La5V2Sb2(100) surface (#64) | an ML model of the study of adsorption in HSE06 (starting from r2SCAN's structures) | adsorption energy of H by HSE06: -0.86 eV
Ce (111) on top of orthorhombic perovskite-type LaScO3 (001) | ML-r2SCAN+rVV10 with HSE06 band edges | electron barrier: 1.37 eV
film of orthorhombic Sb2S3 (100) on tetragonal BaSe3 (100) | ML-r2SCAN+rVV10 with HSE06 band edges | valence offset (film less substrate): -0.08 eV
FeZnGa (#164), neutral vacancy on the zinc sublattice (VZn), under zinc-rich conditions | ML-r²SCAN | formation energy: 0.66 eV
AuSnTe(010) surface (#31) | ML-r²SCAN | work function: 4.77 eV
ZrMnGe2I4Br6 (#8) | ML-r2SCAN+rVV10 | shear modulus: 7.8 GPa
K2Rb2Tl3Br6Cl5 (#9) | ML-HSE06 | estimated band gap: 2.10 eV
Cu2CdSnTe2Se2 (#42) | ML-r2SCAN+rVV10 | plasma frequency: 0.49 eV